Neural-network predictions for possibly hypothetical materials.

ML-RPBE run on La5GeBi2 (space group Pbam), (110) surface finished: H adsorption energy (RPBE) = -0.8 eV
ML-r²SCAN run on diamond(111)–TiS interface finished: interfacial energy γ = 3.2 J m⁻²